Surrogate-model predictions for materials that may not exist:

Compound; Space group; Method; Result
Ti2V3Cu; R-3m; ML-DFT (r2SCAN); plasma frequency 3.2 eV
Mn9Sc2Zr; R-3m, No. 166; ML-DFT (r2SCAN); plasma frequency 1.5 eV
CeCrOS2; C2/m, No. 12; ML-DFT (r2SCAN); plasma frequency 0.5 eV
BaCu2Ga; Pmmn, No. 59; ML-DFT (r2SCAN); plasma frequency 4.1 eV
Al2Ir3Ta; P4/mmm, No. 123; ML-DFT (r2SCAN); plasma frequency 5.8 eV
MgNi14Y3; R3m, No. 160; ML-r2SCAN, from the Fermi surface; mean free-carrier plasma frequency ω_pl 2.8 eV
Cu3S3SeSn; Cm, No. 8; ML-DFT (r2SCAN); plasma frequency 2.7 eV
Ta5Mo4Au; P4/mmm; ML-DFT (r2SCAN); plasma frequency 4.7 eV
Ca2Sr; P4/nmm, No. 129; ML-DFT (r2SCAN); plasma frequency 3.5 eV
GePSc4Te2; P2/m, No. 10; ML-DFT (r2SCAN); plasma frequency 3.3 eV
ordered CaPd2Sn0.5Si1.5; P-4m2, No. 115; ML-DFT (r2SCAN); plasma frequency 5.1 eV
Gd5SrY4; Immm, No. 71; ML-r2SCAN+rVV10; plasma frequency 1.8 eV